# Approximate values from a learned model for possibly hypothetical materials (not first-principles results)

| formula | space group | method | volume [Å³/atom] |
|---|---|---|---|
| Ba2Sr5Ca5Pb2O16 | Pmm2 | ML-DFT (r2SCAN) | 16.0 |